Ir(111) on Sc2O3(110) (bixbyite structure) by ML-r²SCAN+rVV10 with HSE06 band edges -> n-type barrier height 2.77 eV
vanadium (110)/tungsten trioxide (−101) stack by ML-r²SCAN+rVV10 with HSE06 band edges -> n-type barrier height -0.10 eV
Os(0001) on GeO2(100) (rutile structure) by ML-r²SCAN+rVV10 with HSE06 band edges -> n-type barrier height 0.76 eV
nickel (111)/magnesium titanate (10−14) stack by ML-r²SCAN+rVV10 with HSE06 band edges -> n-type barrier height 1.27 eV
copper (001)/hafnium silicate (100) stack by ML-r²SCAN+rVV10 with HSE06 band edges -> n-type barrier height 2.54 eV
CuAu(101) on LaAlO3(10−10) (rhombohedral perovskite structure) by ML-r²SCAN+rVV10 with HSE06 band edges -> n-type barrier height 2.18 eV
scandium trialuminide (111)/zinc fluoride (100) stack by ML-r²SCAN+rVV10 with HSE06 band edges -> n-type barrier height 0.99 eV
silver (111)/rutile-type silica (110) stack by ML-r²SCAN+rVV10 with HSE06 band edges -> n-type barrier height 2.97 eV
chromium (110)/cadmium fluoride (110) stack by ML-r²SCAN+rVV10 with HSE06 band edges -> n-type barrier height -0.06 eV
Ca(001) on Al2SiO5(001) (andalusite structure) by ML-r²SCAN+rVV10 with HSE06 band edges -> n-type barrier height 1.91 eV
cerium (001)/potassium bromide (110) stack by ML-r²SCAN+rVV10 with HSE06 band edges -> n-type barrier height 0.97 eV
Sr(111) on HfGeO4(112) (scheelite structure) by ML-r²SCAN+rVV10 with HSE06 band edges -> n-type barrier height 2.06 eV
cadmium (0001)/tantalum(V) nitride (011) stack by ML-r²SCAN+rVV10 with HSE06 band edges -> n-type barrier height -0.03 eV
titanium (0001)/quartz-type silica (0001) stack by ML-r²SCAN+rVV10 with HSE06 band edges -> n-type barrier height 2.12 eV
Sr(111) on BN(0001) (layered boron nitride structure) by ML-r²SCAN+rVV10 with HSE06 band edges -> n-type barrier height 1.25 eV
chromium (110)/yttrium fluoride (111) stack by ML-r²SCAN+rVV10 with HSE06 band edges -> n-type barrier height 3.52 eV
titanium (0001)/disilicon dinitride oxide (010) stack by ML-r²SCAN+rVV10 with HSE06 band edges -> n-type barrier height 3.37 eV
Au(001) on LiF(110) (rock salt structure) by ML-r²SCAN+rVV10 with HSE06 band edges -> n-type barrier height 6.49 eV
In(101) on Sc2O3(110) (bixbyite structure) by ML-r²SCAN+rVV10 with HSE06 band edges -> n-type barrier height 1.93 eV
lanthanum (111)/strontium stannate (001) stack by ML-r²SCAN+rVV10 with HSE06 band edges -> n-type barrier height -0.29 eV
iridium (111)/lanthanum indate (010) stack by ML-r²SCAN+rVV10 with HSE06 band edges -> n-type barrier height 2.16 eV
CoAl(110) on LiAlO2(100) (γ-LiAlO2 structure) by ML-r²SCAN+rVV10 with HSE06 band edges -> n-type barrier height 2.58 eV
Ir(111) on Sb2O3(100) (valentinite structure) by ML-r²SCAN+rVV10 with HSE06 band edges -> n-type barrier height 1.51 eV
gold (001)/potassium chloride (001) stack by ML-r²SCAN+rVV10 with HSE06 band edges -> n-type barrier height 3.51 eV